Rough figures, taken from calculations and perturbed at random

[approximate r²SCAN] bixbyite yttrium oxide, diffusion of interstitial Pt, q = 0: energy barrier for three-dimensional migration = 1.63 eV
[approximate HSE06] cubic cadmium telluride, Ga(Cd)-In(Cd) associate: ε(2+/0) − Ev = 0.96 eV
[approximate HSE06] hafnon (hafnium silicate), P(Si)-P(Si) associate (remark: some electrons of P_Si–P_Si(-4) may be the host's own; P_Si–P_Si(-4) may not be converged; some electrons of P_Si(-3) may be the host's own): pairing energy (positive if bound) for P(Si)′′′ + P(Si)′ -> (P(Si)-P(Si))′′′′ = 0.27 eV
[approximate HSE06] beta-gallium oxide (C2/m), Li(Ga)-V(O) associate: pairing energy (positive if bound) for EF at midgap = 2.47 eV
[approximate HSE06] monoclinic HfO2 (P21/c), Ba on Hf's site next to interstitial Cu: pairing energy (positive if bound) for Ba(Hf)′′ + Cu(i)′ -> (Ba(Hf)-Cu(i))′′′ = 0.14 eV
[approximate HSE06] diamond-cubic germanium (Fd-3m), As(Ge)-Ga(Ge) associate: pairing energy (positive if bound) for As(Ge)^{•} + Ga(Ge)′ -> (As(Ge)-Ga(Ge))^{×} = 0.94 eV
[approximate r²SCAN] AlAs (F-43m), S migration by the interstitial mechanism, zinc-blende, charge 0: energy barrier for three-dimensional migration = 0.61 eV
[approximate HSE06] zinc-blende gallium arsenide, C(As)-Li(i) associate: pairing energy (positive if bound) for C(As)′ + Li(i)^{•} -> (C(As)-Li(i))^{×} = 0 eV
[approximate HSE06] α-alumina, F(O)-F(O) associate: pairing energy (positive if bound) for F(O)^{•} + F(O)^{•} -> (F(O)-F(O))^{••} = -0.3 eV
[approximate HSE06] tetragonal strontium titanate (I4/mcm), F(O)-Sc(Ti) associate (remark: sensitive to the host's soft mode; the perfect host can distort, which the reference lacks): pairing energy (positive if bound) for F(O)^{•} + Sc(Ti)′ -> (F(O)-Sc(Ti))^{×} = 0.04 eV
[approximate r²SCAN] bcc tantalum, vacancy-assisted diffusion of substitutional Ag on Ta sites: energy barrier for three-dimensional migration = 1 eV
[approximate HSE06] HZO (Pc), F(O)-Ta(Hf) associate, an ordered alloy (remark: F_O–Ta_Hf(-6) may not be converged; some electrons of F_O–Ta_Hf(-6) may be the host's own; Ta_Hf(-5) may not be converged): pairing energy (positive if bound) for F(O)′ + Ta(Hf)′′′′′ -> (F(O)-Ta(Hf))′′′′′′ = 0.24 eV
[approximate HSE06] hexagonal gallium nitride, In(Ga)-P(N) associate: pairing energy (positive if bound) for In(Ga)^{×} + P(N)^{•} + h⁺ -> (In(Ga)-P(N))^{••} = 0.07 eV
[approximate HSE06] cuprous oxide (Pn-3m), V(Cu)-V(O) associate: acceptor ionization energy (0/-) = 0.72 eV
[approximate HSE06] zircon-type ZrSiO4, V(Si)-H(i) associate (remark: the host may rearrange around v_Si–H_i(0); v_Si(0) can rearrange into a lower defect; the host may rearrange around v_Si(0); v_Si can rearrange into a lower defect): pairing energy (positive if bound) for neutral pair from neutral constituents = 6.41 eV
[approximate HSE06] beta-Si3N4 (P63/m), C on Si's site next to Ti on Si's site: Ec − ε(2-/3-) = 1.14 eV
[approximate HSE06] diamond cubic silicon (Fd-3m), Sb(Si)-N(i) associate: ε(2+/+) − Ev = -0.17 eV
[approximate HSE06] beta-silicon carbide, B(C)-B(Si) associate: ε(+/0) − Ev = -0.32 eV
[approximate r²SCAN] BeO (P63mc), In migration by the interstitial mechanism, wurtzite, charge +3 (remark: In r2SCAN a form with the displaced host atom further from the guest, or the host further rearranged, lies up to 0.2 eV below the lowest compact form): migration energy barrier Em parallel to the (0 0 1) plane = 2.81 eV
[approximate HSE06] 2H-tungsten disulfide, Cl(S)-Cl(S) associate: pairing energy (positive if bound) for Cl(S)^{×} + Cl(S)^{•} -> (Cl(S)-Cl(S))^{•} = -0.05 eV
[approximate HSE06] 2H-molybdenum disulfide, C(S)-W(Mo) associate: acceptor ionization energy (0/-) = 0.12 eV
[approximate r²SCAN] SnO2 (P42/mnm), Ag migration by the interstitial mechanism, rutile, charge +1: barrier to migration in the [0 0 1] direction = 0.28 eV
[approximate HSE06] zinc-blende indium phosphide (F-43m), C(P)-V(In) associate (remark: C_P–v_In can rearrange into a lower defect; v_In can rearrange into a lower defect): pairing energy (positive if bound) for C(P)′ + V(In)′′ -> (C(P)-V(In))′′′ = 0.33 eV
[approximate HSE06] α-quartz SiO2 (P3221), B on Si's site next to Hf on Si's site (remark: the host may rearrange around B_Si–Hf_Si(+1)): pairing energy (positive if bound) for B(Si)^{•} + Hf(Si)^{×} -> (B(Si)-Hf(Si))^{•} = 0.63 eV